Within ML-r²SCAN, the Au–In antisite pair in MgInSiTe3Au3 (P6_3/mmc, No. 194) (charge: 0) is found to have a close anti-site pair energy of 1.17 eV.